an ML model of a dielectric-dependent hybrid + SOC gives the interface of sodium antimonate with calcium hafnate, coherently strained to (001)-oriented LaAlO$_3$ (remark: this method failed a lab check) a band offset VBM(first layer) − VBM(second layer) of -0.81 eV.